Output of a DFT surrogate for real and hypothetical materials.

We ran ML-r2SCAN+rVV10 with HSE06 band edges on Pm-3m LaSn3(111) on P63mc GaN(11-20) (remark: this method failed a lab check) and found that its Ec − EF at the interface is 1.07 eV.